Surrogate-model predictions

Task: estimate the estimated HSE06 hybrid DFT result for Mg substituting for Ge adjacent to In substituting for Ge (Mg_{Ge}–In_{Ge}) in argutite (GeO₂) (remark: shallow levels aren't counted).
Answer: transition level above valence band (+1/0) 0.13 eV

Q: What does surrogate HSE06 hybrid DFT give for the C interstitial adjacent to Li substituting for Ga (Cᵢ–Li_{Ga}) in wurtzite GaN [#186] (remark: shallow levels aren't counted)?
A: The transition level above valence band (0/-1) is 2.4 eV.

Task: estimate the surrogate HSE06 hybrid DFT result for a defect pair of rhenium replacing tin and an iron interstitial defect in rutile stannic oxide [P4₂/mnm, tetragonal] (remark: shallow levels aren't counted).
Answer: transition level above valence band (+3/+2) 1.82 eV

Task: estimate the surrogate HSE06 hybrid DFT result for the Cr interstitial adjacent to the Be interstitial (Crᵢ–Beᵢ) in cubic C [#227] (remark: shallow levels aren't counted).
Answer: transition level above valence band (+2/+1) 1.96 eV

Q: What does ML-predicted HSE06 hybrid DFT give for S on O's site next to Y on Al's site in α-Al2O3 [R-3c] (remark: shallow levels aren't counted)?
A: The transition level above valence band (+1/0) is 1.99 eV.

Task: estimate the ML-predicted HSE06 hybrid DFT result for Sc substituting for Hf adjacent to P substituting for O (Sc_{Hf}–P_{O}) in monoclinic HfO₂ [#14] (remark: shallow levels aren't counted).
Answer: transition level above valence band (0/-2) 2.83 eV

Task: estimate the estimated HSE06 hybrid DFT result for Be substituting for Ga adjacent to B substituting for Ga (Be_{Ga}–B_{Ga}) in monoclinic Ga₂O₃ (remark: shallow levels aren't counted).
Answer: transition level above valence band (0/-1) 1.37 eV

Task: estimate the estimated HSE06 hybrid DFT result for a N interstitial adjacent to C substituting for Al (Nᵢ–C_{Al}) in wurtzite AlN (remark: shallow levels aren't counted).
Answer: transition level above valence band (+2/+1) 1.25 eV

Q: What does ML-predicted HSE06 hybrid DFT give for Ge on Si's site next to Na on Si's site in alpha-quartz SiO2 [P3221] (remark: shallow levels aren't counted)?
A: The transition level above valence band (0/-1) is 2.02 eV.

Task: estimate the surrogate HSE06 hybrid DFT result for the K interstitial adjacent to Cu substituting for La (Kᵢ–Cu_{La}) in hexagonal La₂O₃ (remark: shallow levels aren't counted).
Answer: transition level above valence band (-1/-3) 5.02 eV

Task: estimate the ML-estimated HSE06 hybrid DFT result for the F interstitial adjacent to F at a substitutional site (Fᵢ–F_{Ge}) in diamond-cubic Ge (remark: shallow levels aren't counted).
Answer: transition level above valence band (+2/0) 0.48 eV

Q: What does surrogate HSE06 hybrid DFT give for the Mn interstitial adjacent to Mn substituting for Si (Mnᵢ–Mn_{Si}) in beta-Si₃N₄ (remark: shallow levels aren't counted)?
A: The transition level above valence band (+1/0) is 1.75 eV.

Q: What does ML-estimated HSE06 hybrid DFT give for the H interstitial adjacent to Cl substituting for Si (Hᵢ–Cl_{Si}) in 3C-SiC [#216] (remark: shallow levels aren't counted)?
A: The transition level above valence band (+2/+1) is 1.34 eV.

Task: estimate the surrogate HSE06 hybrid DFT result for Se substituting for O adjacent to La substituting for In (Se_{O}–La_{In}) in c-In₂O₃ (remark: shallow levels aren't counted).
Answer: transition level above valence band (+4/+2) 0.78 eV

Q: What does ML-estimated HSE06 hybrid DFT give for interstitial C next to interstitial O in cubic Y2O3 [Ia-3] (remark: shallow levels aren't counted)?
A: The transition level above valence band (-3/-4) is 4.47 eV.

Q: What does estimated HSE06 hybrid DFT give for the Na interstitial adjacent to the Na interstitial (Naᵢ–Naᵢ) in c-Si (remark: shallow levels aren't counted)?
A: The transition level above valence band (+2/0) is 0.98 eV.